Learned estimates of DFT results (not first-principles results):

amorphous 61.1ZrO2·20.8Ga2O3·18.1Y2O3
functional: ML-r2SCAN+rVV10
remark: a learned potential made the glass
formation energy: -3.28 eV/atom

amorphous 95.3WO3·4.7B2O3
functional: ML-r2SCAN+rVV10
remark: a learned potential made the glass
formation energy: -2.21 eV/atom

amorphous Fe66Hf16Co13B5
functional: ML-r2SCAN meta-GGA
remark: a learned potential made the glass
formation energy: 0.02 eV/atom

amorphous Fe25Se75
functional: ML-r2SCAN+rVV10
remark: a learned potential made the glass
formation energy: -0.19 eV/atom